Estimates from a network trained on simulations for possibly hypothetical materials.

When Ga2PdRh4Sc (space group P4/mmm, No. 123) is calculated with ML-r²SCAN, the shear modulus μ is 74 GPa.